At the ML-HSE06 level, Au2B2SeS3 (space group C2) shows an estimated band gap of 2.15 eV.
At the ML-r2SCAN+rVV10 level, the trigonal Ti3O(10-10)/trigonal Se(10-10) interface (remark: this method failed a lab check) shows a work of separation of 4.62 J/m².